Task: estimate the ML-r2SCAN+rVV10 result for BaCa3Te4 (space group Pm-3m).
Answer: longitudinal speed of sound 4.0 km/s

Task: estimate the ML-r2SCAN+rVV10 result for PtCoO2(11-20)/TmTl(110).
Answer: junction contact potential 1.1 eV